Formula & Space group & Functional & Result \\
\hline
TmCo₆AgGe₇Au₂ & No. 11 & ML-r2SCAN & volume-specific absorption cross-section σ$_{abs}$/V of a small sphere in H₂O (400–700 nm) 12.6 μm²/μm³ \\
rhombohedral Sc$_{2}$Hf$_{2}$Co$_{3}$ & R$\bar{3}$m & ML-r2SCAN & atomization energy per atom with SOC 5.07 eV per atom \\
cubic Y$_{2}$Ti$_{2}$O$_{7}$(100) grown on orthorhombic SiSe$_{2}$(100) & - & ML-r2SCAN+rVV10 & minimum distance across the interface d$_{min}$ 2.70 Å \\
orthorhombic Ta$_{5}$Nb$_{9}$VGe$_{3}$C$_{6}$ & Pmm2 & ML-r2SCAN & solar absorptivity of the opaque material 42.4 % \\
Ti2Pd2Ni2GaAl & P-4m2 & ML-r2SCAN & d ln M/d ln V 4.88 \\
tetragonal Cu$_{6}$MnWSe$_{8}$ & P$\bar{4}$m2 & ML-r2SCAN & unscreened Drude plasma frequency ħω_p 1.04 eV \\
Tl8TiO6 & R-3 & ML-DD-r2SCANH with spin-orbit coupling & excess of the smallest direct bandgap over the fundamental bandgap at the DD-r2SCANH level 0.310 eV \\
Ca2ZrRh4As3 & P-4m2 & ML-r2SCAN & R at λ = 633 nm 44.8 % \\
YZnSb & R3m & ML-r2SCAN & total magnetic moment per atom 0.000 μB per atom \\
Ag5In2Ga2 & P-1 & ML-r2SCAN & E$_{coh}$ 2.75 eV per atom \\
rhombohedral Ca$_{3}$ZnAl$_{8}$ & R3m & ML-r2SCAN & interband contribution to ε$_{2}$ at 2 eV 21.0 \\
VPd6Pt & P4/mmm & ML-r2SCAN & DOS at the Fermi level 1.07 per eV per atom \\
monoclinic Y$_{3}$In$_{8}$ & C2/m & ML-r2SCAN & hyperbolic window width 0.000 eV \\
V2Zn2BP2HO13 & P1 & ML-r2SCAN+U & magnon bandwidth 10.5 meV \\
tetragonal Mg$_{8}$CdFe$_{3}$Pt$_{4}$ & P4/mmm & ML-r2SCAN & T$_{CW}$ 364 K \\
orthorhombic InGaAsP & I2$_{1}$2$_{1}$2$_{1}$ & ML-r2SCAN+rVV10 shifted to the HSE06 gap & Δn(λ → ∞) 0.0114 \\
triclinic MnN$_{2}$C$_{2}$ & P$\bar{1}$ & ML-r2SCAN+rVV10 & energy of the next same-spin conduction band above the lowest conduction band 0.29 eV \\
monoclinic In$_{7}$BAs$_{8}$S$_{32}$ & Pc & ML-r2SCAN & largest ω$_{LO}$ among the polar modes 578 cm⁻¹ \\
orthorhombic BaCuF$_{5}$ & Immm & ML-r2SCAN & m*$_{h}$,∥c 5.5 m_0 \\
hexagonal FrMnCl$_{3}$ & P6$_{3}$/mmc & ML-r2SCAN+U+rVV10 shifted to the HSE06 gap & photovoltaic efficiency limit of a 0.5 μm film from direct optical transitions 0.1 % \\
tetragonal Sc$_{9}$P$_{4}$Pd$_{5}$Pt & P4/mmm & ML-r2SCAN & interband contribution to ε$_{2}$ at 1 eV 20.1 \\
cubic Ba$_{4}$PbSi$_{3}$O$_{12}$ & Im$\bar{3}$m & ML-r2SCAN & V/N 13.5 Å³ per atom \\
MgZnS2 & Pmn21 & ML-r2SCAN+rVV10 & zero-point vibrational energy (ZPVE) 43.0 meV/atom \\
monoclinic CdSe$_{2}$O$_{5}$(001) & C2/c & ML-r2SCAN & E − E$_{VBM}$ of occupied surface states 0.163 eV \\